Estimated by a model fitted to DFT

β-Ga2O3 (space group C2/m), single W atom replacing Ga next to an interstitial K atom | ML-HSE06 | pair binding energy at total charge +3: -0.7 eV
bixbyite Y2O3, Ca at a site normally held by Y with a single C atom replacing O as its nearest neighbour | surrogate HSE06 | energy lowering upon pairing, C_O(+1) + Ca_Y(-1) → C_O–Ca_Y(0): 0.7 eV